{"compound": "glassy S₄₁Ge₂₈Si₂₀Se₁₁", "method": "an ML model of a learned potential", "density [g/cm³]": 2.8}
{"compound": "Sc₄Ga₂Al₅", "space_group": "No. 10", "method": "ML-DFT (r2SCAN)", "shear modulus [GPa]": 60}